According to ML-r2SCAN meta-GGA, Sr₂PdAl (space group P2₁/m, No. 11) has a rms Fermi velocity of 4.86 ×10⁵ m/s.
At the ML-r2SCAN meta-GGA level, Nb6FeSi3Sb3 (space group Pm) shows a rms Fermi velocity of 2.46 ×10⁵ m/s.
At the ML-r2SCAN meta-GGA level, CaSc₂Au₄In (space group R3̄m, No. 166) shows a rms Fermi velocity of 4.75 ×10⁵ m/s.
At the ML-r2SCAN meta-GGA level, La₂MgNi₄Mo₂S₄O₂ (space group Pm, No. 6) shows a rms Fermi velocity of 1.75 ×10⁵ m/s.
At the ML-r2SCAN meta-GGA level, Ru₄Rh₂GaAl (space group P6̄m2, No. 187) shows a rms Fermi velocity of 3.86 ×10⁵ m/s.
According to ML-r2SCAN meta-GGA, Pd₂IrCr (space group P4/mmm, No. 123) has a rms Fermi velocity of 3.90 ×10⁵ m/s.
At the ML-r2SCAN meta-GGA level, MnNi₅Sn₃ (space group Cmcm, No. 63) shows a rms Fermi velocity of 3.47 ×10⁵ m/s.
According to ML-r2SCAN meta-GGA, TaCr₅ (space group Cmmm, No. 65) has a rms Fermi velocity of 5.23 ×10⁵ m/s.
At the ML-r2SCAN meta-GGA level, PtPd2 (space group I4/mmm) shows a rms Fermi velocity of 4.51 ×10⁵ m/s.
According to ML-r2SCAN meta-GGA, Y₅PtIn₂ (space group Pbam, No. 55) has a rms Fermi velocity of 2.37 ×10⁵ m/s.
At the ML-r2SCAN meta-GGA level, BaZr₃Ti (space group Pm3̄m, No. 221) shows a rms Fermi velocity of 2.94 ×10⁵ m/s.
According to ML-r2SCAN meta-GGA, NbPt₂Ir₅ (space group I4/mmm, No. 139) has a rms Fermi velocity of 4.60 ×10⁵ m/s.
According to ML-r2SCAN meta-GGA, Ti₄Ta₃Cu (space group I4₁md, No. 109) has a rms Fermi velocity of 2.40 ×10⁵ m/s.
At the ML-r2SCAN meta-GGA level, Ba₈PdSb₂N (space group Cmmm, No. 65) shows a rms Fermi velocity of 2.27 ×10⁵ m/s.
At the ML-r2SCAN meta-GGA level, SrCa₂Ge₆ (space group P6/mmm, No. 191) shows a rms Fermi velocity of 7.60 ×10⁵ m/s.
At the ML-r2SCAN meta-GGA level, Sc₆Fe₂ON (space group Fm3̄m, No. 225) shows a rms Fermi velocity of 2.25 ×10⁵ m/s.
At the ML-r2SCAN meta-GGA level, As5Cr4Ru (space group P4/mmm) shows a rms Fermi velocity of 4.24 ×10⁵ m/s.
At the ML-r2SCAN meta-GGA level, HfZr₃Sc₁₀Ga₆ (space group P4/m, No. 83) shows a rms Fermi velocity of 1.98 ×10⁵ m/s.
At the ML-r2SCAN meta-GGA level, Ba2Zn3Ga (space group Fmmm) shows a rms Fermi velocity of 3.69 ×10⁵ m/s.
According to ML-r2SCAN meta-GGA, Hf₃Zn₄Cu₃Ag₇ (space group C2/m, No. 12) has a rms Fermi velocity of 4.64 ×10⁵ m/s.
At the ML-r2SCAN meta-GGA level, BaYAuSi3 (space group Fmmm) shows a rms Fermi velocity of 3.88 ×10⁵ m/s.
According to ML-r2SCAN meta-GGA, Nb2GeAu (space group P4/mmm) has a rms Fermi velocity of 5.43 ×10⁵ m/s.
At the ML-r2SCAN meta-GGA level, CaMn₆AgGe₅ (space group Cm, No. 8) shows a rms Fermi velocity of 2.16 ×10⁵ m/s.
According to ML-r2SCAN meta-GGA, CuAg4 (space group C2/m) has a rms Fermi velocity of 13.5 ×10⁵ m/s.